Properties predicted by machine learning (not calculations)

## ZrTe$_2$ homobilayer
ML-r2SCAN+rVV10 results
remark: this method failed a lab check
work of separation: 0.323 J/m²

## YTlI homobilayer
ML-r2SCAN+rVV10 results
remark: this method failed a lab check
work of separation: 0.255 J/m²

## NbTe$_2$ homobilayer
ML-r2SCAN+rVV10 results
remark: this method failed a lab check
work of separation: 0.452 J/m²

## bilayer TiTe5
ML-r2SCAN+rVV10 results
remark: this method failed a lab check
work of separation: 0.291 J/m²

## SnBi$_2$Se$_4$ homobilayer
ML-r2SCAN+rVV10 results
remark: this method failed a lab check
work of separation: 0.297 J/m²

## VAgAs$_2$S$_6$ homobilayer
ML-r2SCAN+rVV10 results
remark: this method failed a lab check
work of separation: 0.288 J/m²

## YAgP$_2$Te$_6$ homobilayer
ML-r2SCAN+rVV10 results
remark: this method failed a lab check
work of separation: 0.281 J/m²

## Ta$_3$SeI$_7$ homobilayer
ML-r2SCAN+rVV10 results
remark: this method failed a lab check
work of separation: 0.264 J/m²

## In$_2$S$_3$ homobilayer
ML-r2SCAN+rVV10 results
remark: this method failed a lab check
work of separation: 0.311 J/m²

## SnPO$_3$F homobilayer
ML-r2SCAN+rVV10 results
remark: this method failed a lab check
work of separation: 0.312 J/m²

## AlTe homobilayer
ML-r2SCAN+rVV10 results
remark: this method failed a lab check
work of separation: 0.215 J/m²

## bilayer SeO2
ML-r2SCAN+rVV10 results
remark: this method failed a lab check
work of separation: 0.340 J/m²

## CrAgP$_2$S$_6$ homobilayer
ML-r2SCAN+rVV10 results
remark: this method failed a lab check
work of separation: 0.252 J/m²

## bilayer CrZnTeCl6
ML-r2SCAN+rVV10 results
remark: this method failed a lab check
work of separation: 0.218 J/m²

## bilayer Ti2PTe2
ML-r2SCAN+rVV10 results
remark: this method failed a lab check
work of separation: 0.371 J/m²

## AlSe homobilayer
ML-r2SCAN+rVV10 results
remark: this method failed a lab check
work of separation: 0.224 J/m²

## GeF$_4$ homobilayer
ML-r2SCAN+rVV10 results
remark: this method failed a lab check
work of separation: 0.318 J/m²

## RaSb$_2$F$_{12}$ homobilayer
ML-r2SCAN+rVV10 results
remark: this method failed a lab check
work of separation: 0.279 J/m²

## bilayer Zr2PTe2
ML-r2SCAN+rVV10 results
remark: this method failed a lab check
work of separation: 0.361 J/m²

## two-layer LaF(OH)$_2$ (bulk space group 62)
ML-r2SCAN+rVV10 results
remark: this method failed a lab check
work of separation: 0.654 J/m²

## CdSeS$_4$ homobilayer
ML-r2SCAN+rVV10 results
remark: this method failed a lab check
work of separation: 0.281 J/m²

## SiAs$_2$Se$_4$ homobilayer
ML-r2SCAN+rVV10 results
remark: this method failed a lab check
work of separation: 0.317 J/m²

## bilayer Nb3WSe8
ML-r2SCAN+rVV10 results
remark: this method failed a lab check
work of separation: 0.371 J/m²

## MgAsSe$_3$ homobilayer
ML-r2SCAN+rVV10 results
remark: this method failed a lab check
work of separation: 0.242 J/m²